non-crystalline Zr28.06W3.23Ge0.97O67.74 | ML-r2SCAN+rVV10 (remark: a learned potential made the glass) | Young's modulus E: 123 GPa
AuNa3N (Pm-3m, No. 221) | ML-r2SCAN | predicted bandgap energy: 0.0 eV
BaMg2Bi2 (10-11) (P-3m1) covered by SrTl (111) (Pm-3m) | ML-r2SCAN+rVV10 (remark: this method failed a lab check) | work of separation: 0.9 J m-2
diamond (110)–Pd2Ge interface | ML-r2SCAN with HSE06 band edges (remark: this method failed a lab check) | n-type Schottky barrier height: 4.1 eV
non-crystalline Si16.2B15.8Al4.8O63.2 | ML-r2SCAN+rVV10 (remark: a learned potential made the glass) | mass density: 2.1 g/cc
amorphous 41.7Al2O3·25Y2O3·33.3SiO2 | ML-r2SCAN (remark: a learned potential made the glass) | predicted E_gap (incl. tail states): 4.4 eV
GaScNi2 (Fm-3m, No. 225), (211) surface | ML-r2SCAN | workfunction: 3.7 eV
FeCrV4 (C2/m, No. 12), (171) surface | an ML model of the study of adsorption in HSE06 (starting from r2SCAN+rVV10's structures) | adsorption energy E_ads of CO calculated with the HSE06 hybrid functional: -2.7 eV
In3Mo on amorphous ZrO2 | ML-r2SCAN (remark: a learned potential made the glass; this method failed a lab check) | effective work function: 4.0 eV
Ga8Cu3Ca3 (Immm, No. 71), (001) surface | ML-r2SCAN | workfunction: 3.3 eV
InIr2Y6 (P6_3/mcm, No. 193) | ML-r2SCAN | plasma energy: 1.9 eV
CdZr on amorphous HfO2 | ML-r2SCAN (remark: a learned potential made the glass; this method failed a lab check) | effective work function: 3.5 eV
Gd3Li3Rb2B2O10 (I-43m, No. 217) | ML-HSE06 | predicted bandgap energy: 5.3 eV
Sc6ZnAl5 (Cmmm) | ML-r2SCAN | predicted bandgap energy: 0.0 eV
amorphous Co43Si31La26 oxide | ML-r2SCAN (remark: a learned potential made the glass) | ε(0): 13
FSi2Ga4 (I4/mmm, No. 139) | ML-r2SCAN | plasma energy: 5.3 eV